Machine-learning estimates, not calculations

| Crystal | Space group | System | Method | Remark | Result |
|---|---|---|---|---|---|
| α-alumina | R-3c, No. 167 | nearest-neighbor P_O–Na_Al pair | ML-DFT-HSE06 | shallow levels aren't counted | E(-/2-) - E_VBM 3.97 eV |
| ZnTe (zinc telluride) | F-43m, No. 216 | diffusion of interstitial F, zinc-blende, 1+ charge state | surrogate DFT-HSE06 | - | migration barrier 1.16 eV |
| 2H-WSe2 | P63/mmc | C on W's site next to interstitial Ni | ML-predicted DFT-HSE06 | - | association energy for neutral defects (positive = bound) 1.33 eV |
| GaP (gallium phosphide) | F-43m, No. 216 | diffusion of interstitial Ru, zinc-blende, 2+ charge state | ML-predicted DFT-r2SCAN | - | migration barrier 1.38 eV |